According to ML-r²SCAN, Ba₃Zn₄Si₂ (space group C2/m) has a permittivity at 633 nm (ε1) of -0.8.